Values estimated by a neural network for materials that may not exist (not calculations)

According to ML-hybrid DFT (HSE06), Nb$_2$NiO$_6$ (P321) has an ε$_{inf}$ of 5.4.
According to ML-r2SCAN+rVV10, Sb$_2$Se$_3$(100) [Pnma] covered by TiRu(100) [Pm$\bar{3}$m] (remark: this method failed a lab check) has a work of interfacial separation of 3.1 J m⁻².
According to ML-hybrid DFT (HSE06), a N$_\text{Sb}$ center in Ga$_2$Ca$_5$Sb$_6$ (Pbam) (remark: further charges may be stable) has a (0/−1) thermodynamic transition level above the valence band edge of 0.3 eV.
According to ML-r2SCAN+rVV10, Li3TaSe4 (I-42m) has a rigidity modulus of 8 GPa.
According to ML-DFT (r2SCAN), an isolated In solute atom in Si (Im$\bar{3}$m) has an enthalpy of dissolution of the solute from its elemental form of 1.5 eV.
At the ML-hybrid DFT (HSE06) level, WMoZn$_2$O$_8$ (C2/m) shows a predicted bandgap energy of 3.0 eV.
According to ML-DFT (r2SCAN), InSiP20Rh8 (R3m) has a bulk modulus B of 159 GPa.
At the ML-r2SCAN+rVV10 level, Ba2B6O11 (P2/c) shows an ε$_s$ of 7.
At the ML-DFT (r2SCAN) level, a neutral V$_\text{Ir}$ center in RuFeIr$_2$ (Fm$\bar{3}$m) (iridium-rich environment) shows a formation energy E$_f$ of 1.6 eV.
At the ML-r2SCAN+rVV10 with HSE06 band edges level, the RuAl(110)/single-layer ZrSe$_3$ junction (remark: this method failed a lab check) shows an electron barrier height of 0.2 eV.
At the ML-DFT (r2SCAN) level, a SrLi$_2$SiO$_4$(10$\bar{1}$0) slab (P3$_1$21) shows a surface energy γ of 1.1 J m⁻².
According to ML-r2SCAN+rVV10, the (001) surface of Ag2CdSnSe4 (I-42m) (from the bulk band edges) has an ionisation energy of 5.2 eV.
At the ML-DFT (r2SCAN) level, PdO$_2$ (P6$_3$mc) shows a rigidity modulus of 44 GPa.
At the ML-r2SCAN+rVV10 level, Sn$_3$Ga$_6$B$_2$Br$_{18}$Cl$_4$ (P$\bar{3}$) shows an effective hole mass of 5 m_0.
According to ML-r2SCAN+rVV10, a Ni$_2$Na$_3$O$_5$(001) slab (P$\bar{1}$) has a surface energy γ of 1.0 J m⁻².
At the ML-DFT (r2SCAN) level, Ca3Ag2In7 (R-3m) shows a bulk modulus B of 51 GPa.